Estimated by a model fitted to DFT

ThGe(100) grown on Sb(01-15) was studied in surrogate r²SCAN+rVV10, where its work of separation equals 1.09 J/m².

ScRh3(110) grown on NaScO2(10-14) was studied in surrogate r²SCAN+rVV10 (remark: this method failed a lab check: work of separation), where its work of separation equals 1.02 J/m².